Cd4OSe2S in No. 121 by ML-r2SCAN+rVV10 and r2SCAN => maximum effective transverse piezoelectric stress constant of a clamped thin film 0.47 C m⁻²